Ga(010) deposited on HfO2(100) (polar orthorhombic hafnia type) | ML-r²SCAN+rVV10 (remark: this method failed a lab check) | interfacial work of separation: 0.9 J/m^2
Cu(111) deposited on rock salt-type LiF(001) | ML-r²SCAN+rVV10 (remark: this method failed a lab check) | interfacial work of separation: 0.4 J/m^2
Ca(001) deposited on rock salt-type TiN(110) | ML-r²SCAN+rVV10 (remark: this method failed a lab check) | interfacial work of separation: 2.4 J/m^2
Ta(110) deposited on zircon-type HfSiO4(101) | ML-r²SCAN+rVV10 (remark: this method failed a lab check) | interfacial work of separation: 1.9 J/m^2
Cu(111) deposited on valentinite-type Sb2O3(100) | ML-r²SCAN+rVV10 (remark: this method failed a lab check) | interfacial work of separation: 0.5 J/m^2
K(110) deposited on orthorhombic perovskite-type NaTaO3(010) | ML-r²SCAN+rVV10 (remark: this method failed a lab check) | interfacial work of separation: 0.5 J/m^2
Zn(0001) on PbWO4(101) (scheelite structure) | ML-r²SCAN+rVV10 (remark: this method failed a lab check) | interfacial work of separation: 0.4 J/m^2
Cu(111) deposited on C-ended antiperovskite-type Ti3AlC(001) | ML-r²SCAN+rVV10 (remark: this method failed a lab check) | interfacial work of separation: 3.1 J/m^2
In(101) deposited on MoN-ended δ-MoN-type MoN(11−20) | ML-r²SCAN+rVV10 (remark: this method failed a lab check) | interfacial work of separation: 2.1 J/m^2
Cu3Au(111) deposited on rock salt-type TiN(110) | ML-r²SCAN+rVV10 (remark: this method failed a lab check) | interfacial work of separation: 2.6 J/m^2
CuPd(110) on B-ended ZrB2(0001) (aluminium diboride structure) | ML-r²SCAN+rVV10 (remark: this method failed a lab check) | interfacial work of separation: 4.4 J/m^2
Pt(001) deposited on Ga-ended 211 MAX-type Ti2GaC(0001) | ML-r²SCAN+rVV10 (remark: this method failed a lab check) | interfacial work of separation: 4.8 J/m^2
CuAu(101) deposited on W-ended CuAl2-type W2B(001) | ML-r²SCAN+rVV10 (remark: this method failed a lab check) | interfacial work of separation: 4.0 J/m^2
Os(0001) deposited on V-ended A15-type V3Si(001) | ML-r²SCAN+rVV10 (remark: this method failed a lab check) | interfacial work of separation: 5.2 J/m^2
Ga(010) on SrHfO3(001) (orthorhombic perovskite structure) | ML-r²SCAN+rVV10 (remark: this method failed a lab check) | interfacial work of separation: 1.2 J/m^2
Al(111) deposited on orthorhombic perovskite-type CaZrO3(001) | ML-r²SCAN+rVV10 (remark: this method failed a lab check) | interfacial work of separation: 1.3 J/m^2
Au(001) deposited on C40-type NbSi2(0001) | ML-r²SCAN+rVV10 (remark: this method failed a lab check) | interfacial work of separation: 2.8 J/m^2
W(110) on Ni2B(112) (CuAl2 structure) | ML-r²SCAN+rVV10 (remark: this method failed a lab check) | interfacial work of separation: 5.1 J/m^2
Au(001) deposited on CrB-type TaB(101) | ML-r²SCAN+rVV10 (remark: this method failed a lab check) | interfacial work of separation: 3.1 J/m^2
Nb(110) deposited on rutile-type RuO2(110) | ML-r²SCAN+rVV10 (remark: this method failed a lab check) | interfacial work of separation: 4.9 J/m^2
Li(110) deposited on orthorhombic perovskite-type SrHfO3(001) | ML-r²SCAN+rVV10 (remark: this method failed a lab check) | interfacial work of separation: 1.3 J/m^2
Ga(010) deposited on fluorite-type CeO2(111) | ML-r²SCAN+rVV10 (remark: this method failed a lab check) | interfacial work of separation: 1.2 J/m^2
Sb(0001) on YAlO3(010) (orthorhombic perovskite structure) | ML-r²SCAN+rVV10 (remark: this method failed a lab check) | interfacial work of separation: 0.9 J/m^2
Au(111) deposited on Si-ended 312 MAX-type Ti3SiC2(0001) | ML-r²SCAN+rVV10 (remark: this method failed a lab check) | interfacial work of separation: 2.6 J/m^2
Li(110) deposited on paratellurite-type TeO2(101) | ML-r²SCAN+rVV10 (remark: this method failed a lab check) | interfacial work of separation: 3.4 J/m^2
Ag(111) deposited on rock salt-type TaC(001) | ML-r²SCAN+rVV10 (remark: this method failed a lab check) | interfacial work of separation: 1.7 J/m^2
Au(111) deposited on orthorhombic perovskite-type CaSnO3(001) | ML-r²SCAN+rVV10 (remark: this method failed a lab check) | interfacial work of separation: 0.9 J/m^2
Ag(111) deposited on TiO2-ended cubic perovskite-type SrTiO3(001) | ML-r²SCAN+rVV10 (remark: this method failed a lab check) | interfacial work of separation: 0.8 J/m^2
Pd(111) deposited on wolframite-type ZnWO4(010) | ML-r²SCAN+rVV10 (remark: this method failed a lab check) | interfacial work of separation: 1.0 J/m^2
Nb(110) deposited on FeB-type HfSi(210) | ML-r²SCAN+rVV10 (remark: this method failed a lab check) | interfacial work of separation: 3.7 J/m^2
TiN(001) deposited on HfO2(001) (tetragonal zirconia type) | ML-r²SCAN+rVV10 (remark: this method failed a lab check) | interfacial work of separation: 1.1 J/m^2
Sr(111) on K-ended KMgF3(001) (cubic perovskite structure) | ML-r²SCAN+rVV10 (remark: this method failed a lab check) | interfacial work of separation: 0.3 J/m^2